| Crystal | Symmetry | Theory | Remark | Result |
|---|---|---|---|---|
| rhombohedral RhSr6S | R-3 | ML-DFT (r2SCAN) | - | density 3.16 g/cm³ |
| monoclinic Na2Y(CO3)2(OH) | C2/c | ML-r²SCAN+rVV10 shifted to the HSE06 gap | - | refractive index at 589 nm 1.62 |
| monoclinic Ga2SrO4 | C2 | ML-r²SCAN shifted to the HSE06 gap | - | direct absorption at 589 nm 0.0 per μm |
| trigonal Hg2Ta3C2 | P-3m1 | ML-DFT (r2SCAN) | - | elastic constant (C11) 351 GPa |
| orthorhombic Sc6Sr7S2O15 | I222 | ML-HSEsol | - | predicted least direct gap 3.39 eV |
| tetragonal Cr10Mg3O18 | P4/mnc | ML-r²SCAN+U | - | distance to the next valence band of its spin 0.001 eV |
| tetragonal CoBaTe4O10 | P4_2/nbc | ML-r²SCAN+U | - | transverse sound speed 2.13 km/s |
| tetragonal NiYAs | I4_1md | ML-DFT (r2SCAN) | - | elastic constant (C44) 54.7 GPa |
| orthorhombic CoDy2CaO5 | Pnma | ML-r²SCAN+U | - | electron mass (along c) 9.4 m_e |
| trigonal In2PdRh3Ga2 | P3m1 | ML-DFT (r2SCAN) | probably metallic, and in good metals electrons carry most of the heat | minimum lattice thermal conductivity 0.788 W/(m K) |
| rhombohedral Al2CaSe2O2 | R-3m | ML-r²SCAN+rVV10 | - | cohesive energy 5.25 eV/atom |
| tetragonal Al2ZnPt3 | P4/mmm | ML-DFT (r2SCAN) | - | mean interband ε2 from 800 to 2500 nm 18.8 |